Machine-learning estimates, not calculations

4H-SiC, 1NN complex of one Cu atom in an interstitial position with the Pd_Si substitutional defect / ML-predicted HSE06 / binding energy (positive if they attract) (Fermi level at mid-gap): 1.13 eV
sinoite (Si2N2O), nearest-neighbor pair of a N vacancy and a Cl atom occupying an O site / ML-estimated HSE06 / binding energy (positive if they attract) (between neutral defects): 3.35 eV